Task: estimate the ML-r2SCAN meta-GGA result for hexagonal LaNi3CuAl (P-6m2).
Answer: imaginary dielectric function ε_2 (interband only) at 1.5 eV 25.0

Task: estimate the ML-r2SCAN meta-GGA result for tetragonal Mo3Mn4 (I4/mmm).
Answer: imaginary dielectric function ε_2 (interband only) at 1.5 eV 33.4

Q: What does ML-r2SCAN meta-GGA give for cubic AlZrRuPd (F-43m)?
A: The imaginary dielectric function ε_2 (interband only) at 1.5 eV is 16.3.

Task: estimate the ML-r2SCAN meta-GGA result for orthorhombic HfVGa2Pt2Rh2 (C222).
Answer: imaginary dielectric function ε_2 (interband only) at 1.5 eV 25.9

Q: What does ML-r2SCAN meta-GGA give for tetragonal Sr2LaAl (P4mm)?
A: The imaginary dielectric function ε_2 (interband only) at 1.5 eV is 19.8.

Q: What does ML-r2SCAN meta-GGA give for hexagonal Hf3GaPt2Zr3 (P-62m)?
A: The imaginary dielectric function ε_2 (interband only) at 1.5 eV is 28.7.

Q: What does ML-r2SCAN meta-GGA give for monoclinic FePtP6 (C2/m)?
A: The imaginary dielectric function ε_2 (interband only) at 1.5 eV is 4.83.

Task: estimate the ML-r2SCAN meta-GGA result for RhAg2In (I4/mmm).
Answer: imaginary dielectric function ε_2 (interband only) at 1.5 eV 15.3

Q: What does ML-r2SCAN+rVV10 give for rhombohedral CaLu4Al3Te8 (R-3m)?
A: The imaginary dielectric function ε_2 (interband only) at 1.5 eV is 4.62.

Task: estimate the ML-r2SCAN meta-GGA result for cubic V6GaAu (Pm-3).
Answer: imaginary dielectric function ε_2 (interband only) at 1.5 eV 37.3

Task: estimate the ML-r2SCAN meta-GGA result for Os6MnFe5 (Immm).
Answer: imaginary dielectric function ε_2 (interband only) at 1.5 eV 49.5

Q: What does ML-r2SCAN meta-GGA give for tetragonal HfMoTaAu (P4mm)?
A: The imaginary dielectric function ε_2 (interband only) at 1.5 eV is 21.7.

Task: estimate the ML-r2SCAN meta-GGA result for hexagonal LaRh4Ta (P6/mmm).
Answer: imaginary dielectric function ε_2 (interband only) at 1.5 eV 34.2

Task: estimate the ML-r2SCAN meta-GGA result for tetragonal Ga5Zn8 (I4_1/amd).
Answer: imaginary dielectric function ε_2 (interband only) at 1.5 eV 59.3

Task: estimate the ML-r2SCAN meta-GGA result for trigonal Zr2Sc5Al3Ni5Pd3 (P-3m1).
Answer: imaginary dielectric function ε_2 (interband only) at 1.5 eV 19.1

Task: estimate the ML-r2SCAN meta-GGA result for monoclinic PdInGa3 (P2_1/m).
Answer: imaginary dielectric function ε_2 (interband only) at 1.5 eV 46.6